CuIrBa2Si (Imm2, #44)
functional: ML-DFT (r2SCAN)
bulk modulus: 42 GPa

PtCuMg30O32 (P4/mmm, #123), at 300 kelvin
functional: ML-r2SCAN+U
lattice thermal diffusivity (D_lat): 7 mm²/s

TlNb4Br11 (Pmma)
functional: ML-r2SCAN+SOC
SOC-induced spin-splitting parameter α (conduction band): 0.000 eV Å

Ba2ZnS3O9 (P-1, #2)
functional: ML-r2SCAN+U
crystallographic density D_x: 4.2 g/cm3

In2Te2S (Imm2)
functional: ML-r2SCAN+rVV10 and PBEsol+U
maximum piezoelectric coupling k² for the thickness mode: 2.2 %

Ca3Ag2Fe2P4 (P-3m1)
functional: ML-DFT (r2SCAN)
imaginary part of the interband dielectric function at 1 eV: 8

non-crystalline 66.7SnO2-25.3La2O3-8In2O3 (mol%)
functional: ML-r2SCAN+rVV10
remark: a learned potential made the glass
cation coordination number (mean): 6.1

Pt2Rh5Co2 (C2/m, #12)
functional: ML-DFT (r2SCAN)
Debye velocity: 3.3 km s⁻¹

Be2SiSb2AsP3Pd12 (P-4m2, #115)
functional: ML-DFT (r2SCAN)
product of resistivity and electron mean free path along the most favourable axis: 14 ×10⁻¹⁶ Ω m²

ScNi2Ga on diamond(110)
functional: ML-r2SCAN with HSE06 band edges
remark: this method failed a lab check
Schottky barrier Φ_p: 1.1 eV

Al3Zr2Ti3 (Immm, #71)
functional: ML-DFT (r2SCAN)
volume-normalised absorption cross-section of a small spherical particle in water over 400–700 nm: 14 μm²/μm³

delafossite PtCoO2(0001) on an orthorhombic TlAgTe(001) substrate
functional: ML-r2SCAN+rVV10 with HSE06 band edges
remark: this method failed a lab check
Schottky barrier Φ_p: 0.6 eV